Approximate values from a learned model for materials that may not exist (not simulated directly).

* monoclinic BaRuC3 (No. 10): ML-r²SCAN shear modulus 41.3 GPa
* DyCuS2 (P21/c): ML-r2SCAN+rVV10 shear modulus 46.2 GPa
* monoclinic CuTiTe2 (No. 11): ML-r²SCAN shear modulus 31.7 GPa
* Rh3MgAl2 (P4/mmm): ML-r²SCAN shear modulus 110 GPa
* Na3CrF6 (P21/c): ML-r2SCAN+U shear modulus 27.5 GPa
* triclinic Lu6PtAl2Si8 (No. 1): ML-r²SCAN shear modulus 63 GPa
* monoclinic CaNi2TeO6 (No. 14): ML-r2SCAN+U shear modulus 73 GPa
* rhombohedral Ca2Hf7O16 (No. 148): ML-r²SCAN shear modulus 95 GPa
* tetragonal MnRuAl4 (No. 123): ML-r²SCAN shear modulus 101 GPa
* hexagonal Ba3ZrO5 (No. 194): ML-r²SCAN shear modulus 38.5 GPa
* cubic La2TiMnN (No. 221): ML-r²SCAN shear modulus 46.5 GPa
* rhombohedral Mg6CoSn3B2 (No. 146): ML-r²SCAN shear modulus 31.0 GPa
* LaFe7Ni20Ge4 (P3): ML-r²SCAN shear modulus 64 GPa
* tetragonal Pr2Pt2In (No. 127): ML-r²SCAN shear modulus 34.1 GPa
* trigonal Ba3CaTe2O9 (No. 164): ML-r²SCAN shear modulus 67 GPa
* monoclinic IrPt3As4 (No. 6): ML-r²SCAN shear modulus 60 GPa